Output of a DFT surrogate for materials that may not exist (not calculations)

Ag2MgSiO4 in Pc, neutral O vacancy, O-rich; ML-HSE06; E_f 4.10 eV
ordered SiSe1.5S0.5 in P2_1, V_S^0 center, S-rich; ML-r²SCAN; E_f 2.31 eV
CaNbAsO6 in C2/c, neutral O vacancy, O-rich; ML-r²SCAN; E_f 3.17 eV
Fe2MgMoO14Sr6 in P4/n, V_O^0 center, O-rich; ML-r²SCAN; E_f 0.82 eV